Formula  Space group  Method  Imaginary dielectric function ε$_{2}$ (interband only) at 1 eV
Cu4Au3Ge  R-3m  ML-DFT (r2SCAN)  40.8